Estimated by a model fitted to DFT

estimated HSE06 predicts that Lu occupying one In site directly beside the Na_In substitutional defect in zinc-blende InP [F-43m] (remark: shallow levels aren't counted) has a transition level above valence band (0/-1) of 0.22 eV. ML-predicted HSE06 predicts that a single Br atom replacing C and Al substituting for Si on neighbouring sites in 4H-SiC [P63mc] has a stabilization energy of the pair in Al_Si(-1) + Br_C(+3) → Al_Si–Br_C(+2) of 1.97 eV. ML-estimated HSE06 gives the Na_In-S_O pair in cubic In2O3 a binding energy in the neutral charge state of 3.61 eV. ML-predicted HSE06 gives the As_C substitutional defect as a nearest neighbour of a single Cr interstitial in diamond (remark: shallow levels aren't counted) a transition level above valence band (+1/0) of 3.26 eV. ML-HSE06 gives As in place of one Si atom paired with a B_Si substitution in silicon a complex binding energy for total charge 0 of 0.37 eV. surrogate HSE06 gives a complex of La on the B sublattice and an interstitial Fe atom at nearest-neighbour separation in cubic BN a binding energy in the neutral charge state of 0.73 eV. surrogate HSE06 gives the Zr-on-Mg substitution paired with substitutional Cu on the Mg site at nearest-neighbour distance in rock-salt MgO a charge-neutral pair binding energy of 2.69 eV. estimated HSE06 gives yttrium at a zinc site beside a lanthanum atom occupying a zinc site in zinc-blende ZnTe a charge-conserving binding energy for La_Zn(+1) + Y_Zn(-1) → La_Zn–Y_Zn(0) of 0.36 eV. estimated HSE06 predicts that interstitial F paired with a K atom at an interstitial site in monoclinic HfO2 (remark: shallow levels aren't counted) has a thermodynamic +1/0 level above the valence band of 1.03 eV. ML-predicted r2SCAN gives Pd_i [0] in YF3 (orthorhombic) a migration barrier of 0.8 eV. surrogate r2SCAN predicts that Ta atom at an interstitial site in charge state +5 in litharge-type SnO has a migration barrier of 1.37 eV. surrogate HSE06 predicts that the nearest-neighbour pair of one Y atom in place of a host Zr atom and Br at a site normally held by O in Hf0.5Zr0.5O2 in hafnia's polar orthorhombic form, with Hf and Zr in alternate (001) planes (remark: shallow levels aren't counted) has a ε(+3/+2) referenced to the valence band edge of 0.39 eV. ML-estimated HSE06 predicts that Mo on Ge's site next to interstitial Cr in argutite (GeO2) has a binding energy of the complex formed via Mo_Ge(+1) + Cr_i(+2) → Mo_Ge–Cr_i(+3) of -0.43 eV. ML-predicted HSE06 gives Ca on the Be site next to a Li atom at an interstitial site in wurtzite BeO a pair binding energy at total charge +2 of -0.27 eV. surrogate HSE06 gives the B_La-Nb_Al complex in rhombohedral LaAlO3 an energy gain upon B_La(-3) + Nb_Al(0) → B_La–Nb_Al(-3) of 1.6 eV. ML-r2SCAN gives interstitial germanium diffusion in GaN [P63mc] (wurtzite, charge 0) a migration barrier of 1.12 eV. ML-estimated HSE06 gives interstitial Co next to interstitial H in rutile SnO2 a binding energy (positive if they attract) (Co_i(+1) + H_i(+1) → Co_i–H_i(+2)) of -0.16 eV. surrogate HSE06 gives carbon on the silicon site paired with a Li_i interstitial in zircon, ZrSiO4 a neutral-state association energy of 1.63 eV. ML-HSE06 predicts that a complex of germanium in place of one silicon atom and a nitrogen interstitial in β-Si3N4 has a binding energy (positive if they attract) (Ge_Si(0) + N_i(+1) → Ge_Si–N_i(+1)) of 0.02 eV. ML-estimated r2SCAN predicts that manganese hopping via vacancies in GaSb [F-43m] (zinc-blende, on Ga's site, paired with a vacancy of Ga, charge +2) has an energy barrier for diffusion (excluding formation) of 1.58 eV. estimated HSE06 gives a nearest-neighbor pair of a Mn atom at an interstitial site and a Ga vacancy in β-Ga2O3 [C2/m] (remark: shallow levels aren't counted) a transition level for +1/0 relative to the VBM of 1.77 eV. ML-predicted HSE06 gives Mo on La's site next to Na on La's site in hexagonal La2O3 [P-3m1] a stabilization energy of the pair in Mo_La(+2) + Na_La(-2) → Mo_La–Na_La(0) of 0.73 eV. ML-predicted r2SCAN gives Au_C–V_C pair in TaC (rock-salt) an energy barrier for diffusion (excluding formation) of 3.88 eV. ML-predicted HSE06 gives a complex of F substituting for O and a single Cu interstitial at nearest-neighbour separation in alpha-quartz SiO2 [P3221] (remark: shallow levels aren't counted) an energy of the +2/0 transition below the conduction band bottom of 4.43 eV.